Values estimated by a neural network for known or invented materials (not calculations)

When monolayer α-In$_{2}$Se$_{3}$ (octahedral In down) on a HfN(100) electrode is calculated with ML-r²SCAN+rVV10, the unrelaxed W$_{sep}$ is 2.49 J m⁻². When the (105) surface plane of tetragonal Fe$_{2}$Ni$_{3}$ (I4/mmm) is calculated with ML-r2SCAN, the vacuum work function is 4.92 eV. We ran ML-HSE06 on rhombohedral B$_{3}$AsSe$_{2}$ (R3m) and found that its estimated band gap is 2.11 eV. When amorphous Hf59Y20Nb18Al3 oxide is calculated with ML-r²SCAN with HSE06's shift (remark: a learned potential made the glass; this method failed a lab check), the estimated band gap energy by the Tauc method is 4.48 eV.